Surrogate-model predictions

crystal  space group  system  functional  remark  result
sinoite (Si₂N₂O)  -  Ni–Na defect pair (Niᵢ–Na_Si)  ML-predicted HSE06 hybrid DFT  -  binding energy (positive if they attract) (Na_Si(-3) + Ni_i(0) → Na_Si–Ni_i(-3)) 0.81 eV
HfO₂  No. 29  La–Be defect pair (LaHf–BeHf)  ML-HSE06 hybrid DFT  shallow levels aren't counted  transition level below conduction band (-1/-3) 4.11 eV
rutile GeO₂  -  Zr–Y defect pair (ZrGe–YGe)  estimated HSE06 hybrid DFT  shallow levels aren't counted  transition level above valence band (+1/0) 0.32 eV
wurtzite AlN  P63mc  Be on Al's site next to Na on Al's site  ML-predicted HSE06 hybrid DFT  shallow levels aren't counted  transition level above valence band (+1/0) 0.48 eV
bcc Nb  -  vanadium–vacancy pair moving on the Nb sublattice  ML-r2SCAN meta-GGA  -  migration barrier 1.06 eV
alpha-Al2O3  R-3c  Fe on Al's site next to interstitial Na  ML-HSE06 hybrid DFT  -  binding energy (positive if they attract) (Fe_Al(-1) + Na_i(+1) → Fe_Al–Na_i(0)) 0.82 eV
HfSiO₄  No. 141  H–Mg defect pair (Hᵢ–Mg_Hf)  estimated HSE06 hybrid DFT  -  binding energy (positive if they attract) (Mg_Hf(-2) + H_i(-1) → Mg_Hf–H_i(-3)) -0.81 eV
CuAu-I ordered InGaAs₂  No. 115  vacancy–B defect pair (VIn–BGa), an ordered alloy  ML-HSE06 hybrid DFT  -  binding energy (positive if they attract) (Fermi level at mid-gap) 0.05 eV
wurtzite GaN  No. 186  Mn–vacancy defect pair (Mnᵢ–v_Ga)  ML-predicted HSE06 hybrid DFT  -  binding energy (positive if they attract) (v_Ga(-1) + Mn_i(+1) → v_Ga–Mn_i(0)) 5.18 eV
rhombohedral YOF  -  Cr interstitial migration, charge state +2  ML-predicted r2SCAN meta-GGA  -  migration barrier 1.86 eV
bixbyite Y₂O₃  -  P interstitial migration, charge state -1  ML-HSE06 hybrid DFT  -  migration barrier 1.43 eV
cubic Sc₂O₃  -  Si–Ba defect pair (SiSc–BaSc)  surrogate HSE06 hybrid DFT  -  binding energy (positive if they attract) (Ba_Sc(+1) + Si_Sc(+1) → Ba_Sc–Si_Sc(+2)) 0.92 eV
m-ZrO₂  -  W–Ta defect pair (WZr–TaZr)  estimated HSE06 hybrid DFT  shallow levels aren't counted  transition level above valence band (+2/+1) 3.34 eV
rutile TiO₂  -  Ni interstitial migration, charge state 0  surrogate HSE06 hybrid DFT  -  migration barrier 0.49 eV
c-Si  -  Li–B defect pair (Liᵢ–B_Si)  ML-predicted HSE06 hybrid DFT  -  binding energy (positive if they attract) (between neutral defects) 1.48 eV
4H-SiC  -  Cl in an interstitial position paired with a substitutional vanadium impurity at the C site  ML-predicted HSE06 hybrid DFT  -  binding energy (positive if they attract) (Fermi level at the valence band's top) 0.19 eV
wurtzite ZnO  -  Li–As defect pair (Liᵢ–As_O)  surrogate HSE06 hybrid DFT  shallow levels aren't counted  transition level above valence band (+2/+1) 0.55 eV
wurtzite BeO  -  Co–B defect pair (Coᵢ–B_Be)  surrogate HSE06 hybrid DFT  -  binding energy (positive if they attract) (between neutral defects) 3.39 eV
zinc-blende ZnSe  -  Ti interstitial migration, charge state +2  ML-predicted HSE06 hybrid DFT  -  migration barrier 1.28 eV
zinc-blende GaSb  F-43m  Li on Ga's site next to Si on Sb's site  ML-predicted HSE06 hybrid DFT  shallow levels aren't counted  transition level above valence band (-1/-2) 0.14 eV
zinc-blende GaAs  No. 216  Fe–Cl defect pair (Feᵢ–Clᵢ)  ML-estimated HSE06 hybrid DFT  -  binding energy (positive if they attract) (Cl_i(+1) + Fe_i(+1) → Cl_i–Fe_i(+2)) 0.03 eV
beta-Si₃N₄  -  Se–Al defect pair (SeN–AlSi)  ML-predicted HSE06 hybrid DFT  shallow levels aren't counted  transition level below conduction band (0/-2) 0.54 eV
HfZrO₄  No. 7  Ca–As defect pair (CaHf–AsO), an ordered alloy  surrogate HSE06 hybrid DFT  shallow levels aren't counted  transition level above valence band (-1/-3) 3.03 eV
zinc-blende ZnS  No. 216  N–As defect pair (NS–AsZn)  ML-predicted HSE06 hybrid DFT  -  binding energy (positive if they attract) (between neutral defects) 3.16 eV
2H-MoS2  P63/mmc  In on Mo's site next to Se on S's site  ML-predicted HSE06 hybrid DFT  -  binding energy (positive if they attract) (In_Mo(-1) + Se_S(0) → In_Mo–Se_S(-1)) -0.03 eV
β-Ga₂O₃  No. 12  Te–Sc defect pair (TeO–ScGa)  ML-estimated HSE06 hybrid DFT  -  binding energy (positive if they attract) (between neutral defects) -0.08 eV
zinc-blende CdTe  -  C interstitial migration, charge state +2  surrogate r2SCAN meta-GGA  -  migration barrier 0.79 eV
InGaZnO₄  No. 10  vacancy–Y defect pair (VIn–YIn), an ordered alloy  surrogate HSE06 hybrid DFT  shallow levels aren't counted  transition level above valence band (+1/0) 0.62 eV
zircon-type ZrSiO₄  -  vacancy–Sr defect pair (VSi–SrZr)  estimated HSE06 hybrid DFT  shallow levels aren't counted  transition level above valence band (+1/0) 0.37 eV
cuprite Cu₂O  -  Na–Cd defect pair (NaCu–CdCu)  surrogate HSE06 hybrid DFT  -  binding energy (positive if they attract) (between neutral defects) 0.12 eV
fluorite-type CaF₂  -  Sn interstitial migration, charge state +4  ML-r2SCAN meta-GGA  -  migration barrier 2.8 eV
ordered zinc-blende SiGe  -  Mn interstitial migration, charge state +2  ML-predicted r2SCAN meta-GGA  -  migration barrier 0.71 eV